Estimates, from a fitted model

For each compound: ML-estimated elastic constant C11 [GPa]; ML-estimated Debye temperature [K]; ML-estimated volume modulus [GPa]; ML-estimated thermal expansion coefficient [ppm/K]
vanadium digermanide is 260 490 135 13.1
Mo3Sb2.99Te4.01 is 134 240 70 10.1
Hf0.4Er0.6O1.909 is 308 430 170 8.4
Al2Ge3Mn3O12 is 286 610 172 6.3
ruthenium monocarbide is 536 590 314 6.0
P42/m ZnS0.99O0.01 is 109 330 76 7.0
Ga6K5 is 38.2 220 22.1 31.4
Ba2Fe2S3Te is 78 240 46.4 13.0
Al12Zr is 137 450 82 17.4
CeIn12Ru4 is 153 240 90 13.0
P6/mmm TiSi1.182B0.788 is 354 780 167 9.1
Im-3m HfPrV is 89 170 62 8.8
Zr0.95Sr0.05 is 129 260 84 7.3
GdRu2In2 is 158 230 105 11.0
BaLi3Cl5 is 50.1 290 29.6 36.4
AuF is 39.5 110 28.6 15.7